Estimated by a model fitted to DFT

rhombohedral BaTiO₃(112̄0) covered by cubic ScF₃(110)
functional: estimated r2SCAN+rVV10
W_sep: 2.27 J m-2

Cmcm SrSn(010) on C2/m TaAs2(20-1)
functional: estimated r2SCAN+rVV10
W_sep: 1.34 J m-2

monoclinic HfS₃(001) covered by cubic Fe(110)
functional: estimated r2SCAN+rVV10
remark: this method failed a lab check: work of separation
W_sep: 2.22 J m-2

film of Be(0001) on ZrN(001)
functional: estimated r2SCAN+rVV10
remark: this method has passed no lab check, and failed one on pairs that react
W_sep: 2.28 J m-2

rhombohedral Sb₂Te₃(0001) covered by TiSi₂(021) (Cmcm)
functional: estimated r2SCAN+rVV10
remark: this method failed a lab check: work of separation
W_sep: 0.49 J m-2

cubic LaTe(100) covered by monoclinic Nb₂Se₃(101̄)
functional: estimated r2SCAN+rVV10
W_sep: 1.1 J m-2

trigonal PtSe₂(0001) covered by monoclinic TaAs₂(201̄)
functional: estimated r2SCAN+rVV10
W_sep: 0.55 J m-2

tetragonal CdSnP₂(110) covered by rhombohedral KErS₂(101̄4)
functional: estimated r2SCAN+rVV10
W_sep: 0.55 J m-2

rhombohedral NaInSe₂(101̄1) covered by orthorhombic Rb₂PtS₂(011)
functional: estimated r2SCAN+rVV10
W_sep: 0.49 J m-2

hexagonal Os(101̄1) covered by orthorhombic Cu₃Al(100)
functional: estimated r2SCAN+rVV10
W_sep: 4.55 J m-2

orthorhombic BaTiO₃(010) covered by hexagonal Re(101̄0)
functional: estimated r2SCAN+rVV10
remark: this method failed a lab check: work of separation
W_sep: 1.52 J m-2

P6/mmm TaB2(0001) on P63/mmc Cr2AlC(0001)
functional: estimated r2SCAN+rVV10
W_sep: 5.97 J m-2

rhombohedral KNdTe₂(101̄1) covered by orthorhombic YSi(111)
functional: estimated r2SCAN+rVV10
remark: this method failed a lab check: work of separation
W_sep: 0.61 J m-2

tetragonal Ti₅Se₄(100) covered by hexagonal Ru(0001)
functional: estimated r2SCAN+rVV10
W_sep: 2.13 J m-2

Pm-3n Nb3Pt(110) on Pm-3m TlCl(100)
functional: estimated r2SCAN+rVV10
remark: this method failed a lab check: work of separation
W_sep: 1.44 J m-2

cubic NaF(100) covered by trigonal Mg₃Sb₂(0001)
functional: estimated r2SCAN+rVV10
W_sep: 0.58 J m-2

Pm-3m Sc3InN(110) on Fm-3m Cu(111)
functional: estimated r2SCAN+rVV10
W_sep: 2.33 J m-2

trigonal Nd₂O₂S(0001) covered by hexagonal CdS(0001)A
functional: estimated r2SCAN+rVV10
W_sep: 0.7 J m-2

C2/m Pt3Si(10-1) on Aem2 Bi2TeO5(100)
functional: estimated r2SCAN+rVV10
remark: this method failed a lab check: work of separation
W_sep: 0.88 J m-2

P63/mmc Hf(0001) on I4/m CsAgO(110)
functional: estimated r2SCAN+rVV10
remark: this method failed a lab check: work of separation
W_sep: 2.48 J m-2

cubic InP(110) covered by cubic CsPbBr₃(110)
functional: estimated r2SCAN+rVV10
W_sep: 0.46 J m-2

Immm LiC(112) on Pnnm FeAs2(010)
functional: estimated r2SCAN+rVV10
W_sep: 0.64 J m-2

hexagonal Tl(0001) covered by trigonal Ag₂F(101̄0)
functional: estimated r2SCAN+rVV10
W_sep: 1.18 J m-2

monoclinic Nb₂Se(001) covered by hexagonal C(0001)
functional: estimated r2SCAN+rVV10
W_sep: 0.38 J m-2

cubic NiO(100) covered by orthorhombic PdF₄(010)
functional: estimated r2SCAN+rVV10
W_sep: 1.89 J m-2

film of Ca(111) on B-terminated ScB₂(112̄1)
functional: estimated r2SCAN+rVV10
remark: this method has passed no lab check, and failed one on pairs that react
W_sep: 2.64 J m-2

tetragonal Ba₂SnO₄(001) covered by monoclinic SrBi₂O₄(100)
functional: estimated r2SCAN+rVV10
W_sep: 0.35 J m-2

cubic LuRh₂(110) covered by hexagonal TiSe(101̄0)
functional: estimated r2SCAN+rVV10
W_sep: 2.6 J m-2

cubic LuMg(100) covered by cubic CoAl(110)
functional: estimated r2SCAN+rVV10
W_sep: 3.25 J m-2

orthorhombic GdAlO₃(110) covered by cubic YNi₂(111)
functional: estimated r2SCAN+rVV10
remark: this method failed a lab check: work of separation
W_sep: 2.56 J m-2

film of TiN(001) on Sc-terminated ScB₂(112̄1)
functional: estimated r2SCAN+rVV10
remark: this method has passed no lab check, and failed one on pairs that react
W_sep: 1.35 J m-2

film of Al₃Sc(111) on CeO₂(111)
functional: estimated r2SCAN+rVV10
remark: this method failed a lab check: a work of adhesion's change between two substrates
W_sep: 1.89 J m-2